Surrogate-model predictions

ML-HSE06 run on bixbyite In2O3, empty In lattice site with the V_In defect as its nearest neighbour finished: energy lowering upon pairing, v_In(-3) + v_In(0) → v_In–v_In(-3) = 1.02 eV
ML-predicted HSE06 run on zinc-blende BN, Ge at a B site paired with an extra, interstitial Fe atom finished: fixed-charge binding energy (q = 0) = 2 eV
estimated HSE06 run on 4H-SiC (P63mc), interstitial Fe atom adjacent to an empty Si lattice site finished: binding energy for v_Si(0) + Fe_i(+1) → v_Si–Fe_i(+1) = 3.16 eV
surrogate HSE06 run on α-Al2O3, substitutional F on the O site and the Be_Al substitutional defect on neighbouring sites finished: binding energy (positive if they attract) (between neutral defects) = 7.89 eV
surrogate HSE06 run on monoclinic Ga2O3, complex of Se in place of one O atom and Zr on the Ga site finished: binding energy (positive if they attract) (Se_O(+4) + Zr_Ga(+1) → Se_O–Zr_Ga(+5)) = -1.36 eV
ML-HSE06 run on w-AlN, Be_Al-In_Al complex finished: Fermi-level-dependent binding energy at the valence band's top = 0.09 eV
ML-HSE06 run on monoclinic HfO2, Cu interstitial directly beside the Ti-on-Hf substitution finished: energy gain upon Ti_Hf(-1) + Cu_i(+1) → Ti_Hf–Cu_i(0) = 0.8 eV
estimated HSE06 run on diamond cubic Si, single Cr interstitial with a single H interstitial as its nearest neighbour finished: binding energy (positive if they attract) (Fermi level at mid-gap) = 1.16 eV
ML-predicted HSE06 run on MgO (Fm-3m), nearest-neighbour configuration of one Fe atom in place of a host Mg atom and Hf occupying one Mg site finished: binding energy (positive if they attract) (Fe_Mg(0) + Hf_Mg(+1) → Fe_Mg–Hf_Mg(+1)) = 0.57 eV
surrogate HSE06 run on diamond-cubic Ge, 1NN complex of an extra Li atom between lattice sites with one H atom in an interstitial position finished: charge-conserving binding energy for H_i(-1) + Li_i(+1) → H_i–Li_i(0) = 0.92 eV
estimated HSE06 run on rutile SnO2, Mn substituting for Sn and C substituting for O side by side finished: complex binding energy, C_O(+4) + Mn_Sn(+1) → C_O–Mn_Sn(+5) = 2.36 eV
estimated HSE06 run on 2H-MoS2, Zr_Mo substitutional defect as a nearest neighbour of O on the S sublattice finished: binding energy when E_F lies at the conduction band's bottom = 0.38 eV
ML-estimated HSE06 run on Hf0.5Zr0.5O2 in hafnia's polar orthorhombic form, with Hf and Zr in alternate (001) planes, substitutional F on the O sublattice next to Ga at a Zr site finished: binding energy of the pair in charge state +1 = 0.26 eV
ML-estimated HSE06 run on alpha-GaN, complex of the N vacancy and substitutional Mo on the Ga site at nearest-neighbour separation finished: binding energy at E_F = the valence band's top = -1.99 eV
surrogate HSE06 run on α-quartz SiO2, Ga on O's site next to Mg on Si's site finished: binding energy (positive if they attract) (Ga_O(-1) + Mg_Si(-2) → Ga_O–Mg_Si(-3)) = -1.68 eV
estimated HSE06 run on zinc-blende CdTe, complex of Mg at a Cd site and a Cd vacancy finished: binding energy for Mg_Cd(0) + v_Cd(0) → Mg_Cd–v_Cd(0) = 0.17 eV
ML-predicted HSE06 run on wurtzite ZnO (P63mc), nearest-neighbor pair of interstitial Cr and Y at a Zn site finished: binding energy (positive if they attract) (Y_Zn(+1) + Cr_i(+2) → Y_Zn–Cr_i(+3)) = -0.98 eV
ML-predicted HSE06 run on ZB GaAs, Mo on Ga's site next to Te on As's site finished: energy lowering upon pairing, Mo_Ga(0) + Te_As(+1) → Mo_Ga–Te_As(+1) = 0.26 eV